Properties predicted by machine learning (not calculations):

According to ML-r²SCAN+rVV10, Ag2SiSe3 (space group Cm) (remark: without LO-TO splitting) has a top zone-centre optical mode of 473 cm-1.

At the ML-r2SCAN level, NaGa3O2F6 (space group P-3m1) shows a hole mass of 10 mₑ.

According to ML-r2SCAN, Dy7Mn3Al7Ag7Ru (space group #146) has a B0 of 85 GPa.

At the ML-r²SCAN+rVV10 with HSE06 band edges level, Sn(100) on CaTiO3(001) (orthorhombic perovskite structure) shows a barrier height ΦBn of 0.2 eV.

According to ML-r2SCAN, V6FeSi (space group #200) has a ħω_p of 2.8 eV.

According to ML-r2SCAN, Sc2SbN (space group #194) (remark: without LO-TO splitting) has a top zone-centre optical mode of 505 cm-1.

At the ML-r2SCAN level, one scandium and one carbon atom with their lattice sites swapped in Sc3CrC4 (space group #71) (charge: 0) shows a swap energy ΔE_swap for two nearby atoms of 6.1 eV.

According to ML-r²SCAN+rVV10 with HSE06 band edges, the Ba (110)/CdF2 (111) (fluorite type) interface has a barrier height ΦBn of -0.2 eV.

At the ML-r2SCAN level, Al2Ti2SnSi2O13 (space group #149) (temperature: 300) shows a mean κ_lat at 300 K with no phonon–isotope scattering (r2SCAN phonon BTE) of 14 W/(m·K).

At the ML-r2SCAN level, La3Au2Os2 (space group R-3m) shows a formation energy per atom of -0.4 eV per atom.

According to ML-HSE06, the (110) face of Li2Si2O5 (space group #14) (from the bulk band edges) has an E_vac − E_VBM of 8.7 eV.

According to ML-r2SCAN, Sc4Ta (space group #139) has a ħω_p of 2.7 eV.

According to ML-r2SCAN, La3Rh2Cu2Ge4 (space group Immm) has a ħω_p of 3.1 eV.

At the ML-r2SCAN level, the (001) face of SrRhN (space group #131) shows a surface formation energy of 1.2 J m⁻².

At the ML-r²SCAN with hybrid band edges level, amorphous ScGaO3 on 4H-SiC (remark: a learned potential made the glass; this method failed a lab check) shows a conduction band offset (ScGaO3 relative to 4H-SiC) of 0.0 eV.

At the ML-r2SCAN level, CuNb4Se8 (space group #216) shows an estimated energy band gap of 0.0 eV.

According to ML-r²SCAN+U and HSE06, TiFe(PO4)2 (space group #31) has an ε(0) of 10.

According to ML-r²SCAN+U, NaLi3Ru2(SeO4)6 (space group P-1) has an estimated energy band gap of 0.9 eV.

At the ML-r2SCAN level, Lu2NbGa6Re (space group #221) shows a formation energy per atom of -0.4 eV per atom.

At the ML-r2SCAN level, Hf3V8Mo (space group #156) shows an αV/3 at 300 K of 7 10⁻⁶/K.

According to ML-r2SCAN, Rb4Bi2O5 (space group #8) has a formation energy per atom of -1.5 eV per atom.

According to ML-r²SCAN+rVV10, trigonal SnSe2 (0001) deposited on rhombohedral YOF (0001) (remark: this method failed a lab check) has an ideal work of separation of 0.3 J m⁻².

At the ML-r²SCAN+rVV10 level, Li5GeP3 (space group #14) shows an estimated energy band gap of 1.1 eV.

According to ML-r²SCAN with HSE06 band edges, interstitial Cu in Na2S (space group Fm-3m) (in the growth that favours it most) (remark: further charges may be stable) has a formation energy for EF in the middle of the band gap of 1.5 eV.